Estimated by a model fitted to DFT

the 4H SiC(112̄0)/antiperovskite Sr₃BiN(100) interface was studied in ML-estimated r2SCAN+rVV10, where its work per unit area to separate the interface into two free surfaces equals 1.86 J m⁻².
the tetragonal Hf₅Te₄(100)/cubic PdCu₃(100) interface was studied in ML-estimated r2SCAN+rVV10, where its work per unit area to separate the interface into two free surfaces equals 1.66 J m⁻².
Within ML-estimated r2SCAN+rVV10, P6/mmm NbB2(10-11) on I4/mcm Ta2Si(211) is found to have a work per unit area to separate the interface into two free surfaces of 3.85 J m⁻².
the Sr-ended SrZrO₃(010) (orthorhombic perovskite type)–Ca(111) interface was studied in ML-estimated r2SCAN+rVV10 (remark: this method failed a lab check: a work of adhesion's change between two substrates), where its reversible work per unit area to separate the interface into two free surfaces equals 0.83 J m⁻².
Fm-3m BaSe(100) on P42/mnm MgF2(100) was studied in ML-estimated r2SCAN+rVV10, where its work per unit area to separate the interface into two free surfaces equals 0.54 J m⁻².
the cubic LaH₂(110)/tetragonal Ba₃In₂O₆(001) interface was studied in ML-estimated r2SCAN+rVV10 (remark: this method failed a lab check: work of separation), where its work per unit area to separate the interface into two free surfaces equals 1.03 J m⁻².
the trigonal Ag₂F(101̄0)/tetragonal Ta₂B(001) interface was studied in ML-estimated r2SCAN+rVV10, where its work per unit area to separate the interface into two free surfaces equals 3.43 J m⁻².
P21/c LaTaO4(100) on Pbam Bi2Al4O9(010) was studied in ML-estimated r2SCAN+rVV10, where its work per unit area to separate the interface into two free surfaces equals 0.83 J m⁻².
P63/mmc Ti3AlC2(0001) on P63/mmc WS2(0001) was studied in ML-estimated r2SCAN+rVV10 (remark: this method failed a lab check: work of separation), where its work per unit area to separate the interface into two free surfaces equals 2.42 J m⁻².
Within ML-estimated r2SCAN+rVV10, the cubic TiRu(110)/fcc Pd(100) interface is found to have a work per unit area to separate the interface into two free surfaces of 4.95 J m⁻².
Cmcm NiB(010) on Fm-3m PbSe(100) was studied in ML-estimated r2SCAN+rVV10 (remark: this method failed a lab check: work of separation), where its work per unit area to separate the interface into two free surfaces equals 0.96 J m⁻².
Within ML-estimated r2SCAN+rVV10, the cubic TbHg(111)/rock-salt NaI(110) interface (remark: this method failed a lab check: work of separation) is found to have a work per unit area to separate the interface into two free surfaces of 0.67 J m⁻².
Within ML-estimated r2SCAN+rVV10, the hexagonal TiB₂(101̄2)/α-Pt₂Si(101) interface is found to have a work per unit area to separate the interface into two free surfaces of 3.5 J m⁻².
I4/mmm TiAl3(101) on Pnma Ni2Si(001) was studied in ML-estimated r2SCAN+rVV10, where its work per unit area to separate the interface into two free surfaces equals 4.51 J m⁻².
Within ML-estimated r2SCAN+rVV10, C2/m Ni3Sn4(100) on R-3c LaCuO3(01-12) is found to have a work per unit area to separate the interface into two free surfaces of 2.96 J m⁻².
Within ML-estimated r2SCAN+rVV10, the cubic BP(110)/orthorhombic BaCO₃(001) interface is found to have a work per unit area to separate the interface into two free surfaces of 0.35 J m⁻².